# Predictions of a model fitted to DFT for known or invented materials (not simulated directly)

Within ML-r2SCAN, CaEr2O4 in Pmn21 is found to have an ionic permittivity of 18.
KTa2RhO6 in R3 was studied in ML-r2SCAN, where its vibrational free energy (298 K) equals 32 meV/atom.
Within ML-r²SCAN+U shifted to the HSE06 gap, CoAs2O4 in P4_2/m is found to have a refractive index at 589 nm (across c) of 2.0.
Within ML-r2SCAN, TiZnInCuAu in Cm is found to have an interband ε2 (2 eV) of 22.
Within ML-PBE0, NaAg7Au8F32 in I422 is found to have a volume of 15 Å³/atom.
Within ML-r2SCAN, Zr2NiInC in P4/mmm is found to have an interband ε2 (1.25 eV) of 19.
Within ML-r2SCAN, BeGeSb2 in I-42d (at T = 300 K) is found to have a frequency below which heat is carried (50%) of 45 cm-1.
LaSc3S6 in P2_1/m was studied in ML-r2SCAN, where its bulk over shear modulus equals 2.1.
K2HgF4 in I4/mmm was studied in ML-r2SCAN, where its electron polaron binding equals 181 meV.
B6Si in R-3m was studied in ML-PBEsol, where its density equals 2.5 g/cm³.
Within ML-r²SCAN+U shifted to the HSE06 gap, Sr2Te2S7 in C2/m is found to have an efficiency of an ideal solar cell 0.5 μm thick by direct absorption of 17 %.
Within ML-r2SCAN, Au3PtIr8 in P3m1 is found to have a least unscreened plasma energy over polarisations of 4.2 eV.
AgPr2SbO6 in P21/c was studied in ML-r²SCAN shifted to the HSE06 gap, where its onset of direct absorption at 10 per μm equals 5.1 eV.
Within ML-r²SCAN+SOC, Sr4Y2Sc4PdN8 in C2 is found to have a conduction spin splitting coefficient α of 0.131 eV Å.
Sr2Ho2O2Te3 in C2/m was studied in ML-r²SCAN+rVV10, where its vibrational free energy (200 K) equals 1 meV/atom.
CaAcO2I in P2_1/m was studied in ML-r²SCAN+rVV10, where its cohesive energy with spin-orbit coupling equals 5.6 eV/atom.
K8Cu8AuY15S32 in P-4 was studied in ML-r²SCANh, where its largest atomic moment equals 0.35 μB.
a tetragonal Pt3Ge (101)/hexagonal MoN (11-20) junction was studied in ML-r²SCAN+rVV10, where its contact potential equals 1.3 eV.
Within ML-r²SCAN+rVV10, Ba2MnZn3Sb4 in P-4m2 is found to have a states at Fermi level with spin-orbit coupling of 0.12 per eV per atom.
Within ML-HSE06, Ra6Nb2O11 in P1 is found to have a birefringence of 0.03.
Sr2OsO4 in I4/mmm was studied in ML-r2SCAN, where its permittivity at 633 nm (ε1) equals 4.
Ba3AlSe4Cl in Pnma was studied in ML-r²SCAN and r²SCAN+rVV10, where its reflectance below the gap equals 0.14.
Ca6CuN in C2/m was studied in ML-r²SCAN+rVV10, where its width of hyperbolic range equals 0.00 eV.
Within ML-r2SCAN, Nd2RuGa12 in P4/nbm is found to have a rms Fermi velocity of 6.1 ×10⁵ m/s.